Machine-learning estimates.

[ML-r2SCAN+rVV10] body-centered tetragonal In(101)/rhombohedral Al2O3(0001) junction (remark: this method failed a lab check): work of separation = 0.82 J/m²
[ML-r2SCAN+rVV10] hexagonal WS2(0001)/orthorhombic Ca3AsN(001) junction, lattice match 2 (remark: this method failed a lab check): work of separation = 0.62 J/m²
[ML-r2SCAN+rVV10] cubic SrMg(110)/orthorhombic FeP2(010) junction (remark: this method failed a lab check): work of separation = 2.06 J/m²
[ML-r2SCAN+rVV10] hexagonal Pd2Si(10-10)/orthorhombic Ag2SO4(011) junction, lattice match 2 (remark: this method failed a lab check): work of separation = 1.50 J/m²
[ML-r2SCAN+rVV10] cubic CaO(100)/rhombohedral KNdTe2(10-14) junction (remark: this method failed a lab check): work of separation = 0.56 J/m²
[ML-r2SCAN+rVV10] R3m BaTiO3(11-20) on Fm-3m SnTe(110) (remark: this method failed a lab check): work of separation = 0.55 J/m²
[ML-r2SCAN+rVV10] Pm-3m Ti3AlN(100) on I4/mmm HfH2(101) (remark: this method failed a lab check): work of separation = 2.85 J/m²
[ML-r2SCAN+rVV10] bcc Li(110)/bcc W(110) junction (remark: this method failed a lab check): work of separation = 2.36 J/m²
[ML-r2SCAN+rVV10] Fm-3m YP(100) on Pnma Nd2S3(100) (remark: this method failed a lab check): work of separation = 0.71 J/m²
[ML-r2SCAN+rVV10] tetragonal CoPt(101)/tetragonal LaOCl(001) junction (remark: this method failed a lab check): work of separation = 0.59 J/m²
[ML-r2SCAN+rVV10] orthorhombic MoP2(111)/cubic CaO(100) junction, lattice match 2 (remark: this method failed a lab check): work of separation = 0.92 J/m²
[ML-r2SCAN+rVV10] tetragonal ZrAl3(001)/orthorhombic ScAlN2(100) [wurtzite (11-20)] junction (remark: this method failed a lab check): work of separation = 2.22 J/m²
[ML-r2SCAN+rVV10] cubic TiC(100)/trigonal SiO2(10-10) junction (remark: this method failed a lab check): work of separation = 2.06 J/m²
[ML-r2SCAN+rVV10] cubic TiRu(100)/rhombohedral GeTe(11-20) junction (remark: this method failed a lab check): work of separation = 3.29 J/m²
[ML-r2SCAN+rVV10] cubic BAs(110)/cubic CuI(110) junction (remark: this method failed a lab check): work of separation = 0.61 J/m²
[ML-r2SCAN+rVV10] tetragonal BaMoO4(112)/orthorhombic Sr2Nb2O7(010) junction (remark: this method failed a lab check): work of separation = 0.85 J/m²
[ML-r2SCAN+rVV10] cubic HoTl(100)/Ca4In6O13(100) [I-43m] junction (remark: this method failed a lab check): work of separation = 4.46 J/m²
[ML-r2SCAN+rVV10] R-3 CaPtF6(11-20) on P63/mmc LiNbO2(0001) (remark: this method failed a lab check): work of separation = 1.74 J/m²
[ML-r2SCAN+rVV10] Pm-3m ScPt(110) on F-43m BP(100) (remark: this method failed a lab check): work of separation = 2.78 J/m²
[ML-r2SCAN+rVV10] trigonal Sc2C(0001)/X1-La2SiO5(100) junction (remark: this method failed a lab check): work of separation = 1.26 J/m²
[ML-r2SCAN+rVV10] tetragonal Fe2B(101)/tetragonal HfO2(100) junction (remark: this method failed a lab check): work of separation = 1.92 J/m²
[ML-r2SCAN+rVV10] P4/nmm LaOCl(001) on P6/mmm SrPd5(0001) (remark: this method failed a lab check): work of separation = 0.93 J/m²
[ML-r2SCAN+rVV10] cubic K2SiF6(111)/rhombohedral Sb2Te3(0001) junction (remark: this method failed a lab check): work of separation = 0.18 J/m²
[ML-r2SCAN+rVV10] monoclinic Nb2Se(001)/cubic KMgF3(100) junction (remark: this method failed a lab check): work of separation = 0.49 J/m²